tetragonal CsLiMg2P2 (space group #99) by ML-r2SCAN+rVV10 shifted to the HSE06 gap → long-wavelength refractive index 2.49
rhombohedral Y9Ga5S21 (space group #146) by ML-r2SCAN+rVV10 shifted to the HSE06 gap → long-wavelength refractive index 2.48
Na8Nb4Ag3P5S32 (space group I-4) by ML-r2SCAN+rVV10 shifted to the HSE06 gap → long-wavelength refractive index 2.33
monoclinic C8H20N6In2 (space group #9) by ML-r2SCAN+rVV10 shifted to the HSE06 gap → long-wavelength refractive index 1.67
Rb2TlVS4 (space group I-42m) by ML-r2SCAN+rVV10 shifted to the HSE06 gap → long-wavelength refractive index 2.30
monoclinic C2H4N2O2 (space group #14) by ML-r2SCAN+rVV10 shifted to the HSE06 gap → long-wavelength refractive index 1.82
monoclinic Sr2Y2O5 (space group #12) by ML-r2SCAN shifted to the HSE06 gap → long-wavelength refractive index 1.86
orthorhombic F2Al4S8(S2) (space group #58) by ML-r2SCAN shifted to the HSE06 gap → long-wavelength refractive index 2.17
orthorhombic Cd2GeS3 (space group #71) by ML-r2SCAN shifted to the HSE06 gap → long-wavelength refractive index 3.27
orthorhombic CsMgPO4 (cesium magnesium phosphate) (space group #33) by ML-r2SCAN shifted to the HSE06 gap → long-wavelength refractive index 1.554
cubic Sr2HfSnO6 (space group #225) by ML-r2SCAN shifted to the HSE06 gap → long-wavelength refractive index 1.91
rhombohedral KTlSn2Br6 (space group #146) by ML-r2SCAN+rVV10 shifted to the HSE06 gap → long-wavelength refractive index 2.14